Learned estimates of DFT results (not simulated directly):

With ML-r2SCAN, we obtain for Ti3CrIr6Pd6 (space group P63/mmc, hexagonal) a G-modulus of 111 GPa. Calculations on Sn3PBrO5 (space group P212121) with ML-r²SCAN+rVV10 yield a G-modulus of 13.0 GPa. Calculations on Co2MoSb3(ClO4)6 (space group P1, triclinic) with ML-r²SCAN+U yield a G-modulus of 17.5 GPa. With ML-r²SCAN+U, we obtain for ScV3MoO12 (space group P-1, triclinic) a G-modulus of 28.4 GPa. With ML-r²SCAN+rVV10, we obtain for ScRhIn (space group R-3m, rhombohedral) a G-modulus of 37.1 GPa. Calculations on Ag2MnTeO6 (space group P6322, hexagonal) with ML-r²SCAN+U yield a G-modulus of 25.4 GPa. With ML-r2SCAN, we obtain for Sr2InGa3 (space group Cm, monoclinic) a G-modulus of 33.4 GPa. With ML-PBEsol, we obtain for Ti2MnSi2 (space group P4/mbm, tetragonal) a G-modulus of 113 GPa. Calculations on Cu5O6 (space group C2/m) with ML-r2SCAN yield a G-modulus of 31.5 GPa. With ML-r2SCAN, we obtain for Ti4CIr (space group P2/m, monoclinic) a G-modulus of 75 GPa. Calculations on Sc3Fe12Ge7B5P9 (space group P6/mmm, hexagonal) with ML-r2SCAN yield a G-modulus of 111 GPa. With ML-r²SCAN+rVV10, we obtain for Al4SiSe4 (space group I-4, tetragonal) a G-modulus of 28.6 GPa. With ML-r2SCAN, we obtain for V2Ni3AsP (space group Cmce, orthorhombic) a G-modulus of 86 GPa. With ML-r2SCAN, we obtain for tetraarsenic tetraselenide (space group C2/c, monoclinic) a G-modulus of 5.5 GPa. With ML-r2SCAN, we obtain for PCu2 (space group Immm) a G-modulus of 40.6 GPa. Calculations on Ba2Te2S5 (space group P-1, triclinic) with ML-r²SCAN+rVV10 yield a G-modulus of 11.2 GPa. Calculations on Sc3Ir5B2 (space group P4/mbm) with ML-r2SCAN yield a G-modulus of 121 GPa. With ML-r²SCAN+rVV10, we obtain for Na3Ce3PaS8 (space group R-3m, rhombohedral) a G-modulus of 24.7 GPa. Calculations on LuScFe2C3 (space group P3m1, trigonal) with ML-r2SCAN yield a G-modulus of 88 GPa. With ML-PBEsol, we obtain for BaMnNbFeSi4 (space group F-43m, cubic) a G-modulus of 60 GPa. Calculations on SrMgPd (space group P63/mmc) with ML-PBEsol yield a G-modulus of 18.5 GPa. With ML-r2SCAN, we obtain for Y7Zn2Te2 (space group R32, rhombohedral) a G-modulus of 30.0 GPa. With ML-r2SCAN, we obtain for Sr2AgZn3As4 (space group P-3m1) a G-modulus of 28.2 GPa. With ML-r²SCAN+rVV10, we obtain for Sc5GeBi4 (space group I4/m, tetragonal) a G-modulus of 31.3 GPa. With ML-r2SCAN, we obtain for Y2CoNiSc2As2 (space group P-4m2, tetragonal) a G-modulus of 56 GPa. Calculations on Ba3As4N6 (space group P21/m, monoclinic) with ML-r2SCAN yield a G-modulus of 23.1 GPa. With ML-r²SCAN+rVV10, we obtain for Ba3Al2Bi4 (space group C2/c, monoclinic) a G-modulus of 17.4 GPa. With ML-r2SCAN, we obtain for YOsCo (space group R-3m, rhombohedral) a G-modulus of 50 GPa. With ML-r2SCAN, we obtain for Mg2Ti2C (space group P-3m1, trigonal) a G-modulus of 53 GPa. With ML-r2SCAN, we obtain for ZrTaSi4 (space group Amm2, orthorhombic) a G-modulus of 117 GPa. Calculations on Cr4B3N (space group Cmcm) with ML-r2SCAN yield a G-modulus of 214 GPa. Calculations on Sc4C2SbTe (space group P-6m2, hexagonal) with ML-r2SCAN yield a G-modulus of 66 GPa.